ML-r²SCAN shifted to the HSE06 gap gives B6Ba2MgO12 in #2 an onset of direct absorption at 1 per μm of 7.36 eV.
ML-r²SCAN shifted to the HSE06 gap predicts that Cr2InKNa2S4Se2 in #36 has an onset of direct absorption at 1 per μm of 2.33 eV.
ML-r²SCAN shifted to the HSE06 gap predicts that AgCuF6In in #12 has an onset of direct absorption at 1 per μm of 3.25 eV.
ML-r²SCAN+rVV10 shifted to the HSE06 gap predicts that Cl6Fr2InK in #89 has an onset of direct absorption at 1 per μm of 5.28 eV.
ML-r²SCAN shifted to the HSE06 gap predicts that Ba2Ga(OH)7 in C2/c has an onset of direct absorption at 1 per μm of 6.11 eV.
ML-r²SCAN shifted to the HSE06 gap predicts that NO2S4Sc5 in #12 has an onset of direct absorption at 1 per μm of 2.74 eV.
ML-r²SCAN shifted to the HSE06 gap predicts that C2CuNaO6Rb in #2 has an onset of direct absorption at 1 per μm of 3.84 eV.
ML-r²SCAN shifted to the HSE06 gap predicts that O6SeSr2Zn in #14 has an onset of direct absorption at 1 per μm of 3.59 eV.
ML-r²SCAN shifted to the HSE06 gap gives LaAlCoBiSe3 in P3121 an onset of direct absorption at 1 per μm of 1.61 eV.
ML-r²SCAN shifted to the HSE06 gap predicts that Cl5CoSc in #15 has an onset of direct absorption at 1 per μm of 4.30 eV.
ML-r²SCAN+rVV10 shifted to the HSE06 gap gives As3CsK4PbZn in #143 an onset of direct absorption at 1 per μm of 1.37 eV.
ML-r²SCAN shifted to the HSE06 gap predicts that O2Sb2Se in #164 has an onset of direct absorption at 1 per μm of 2.05 eV.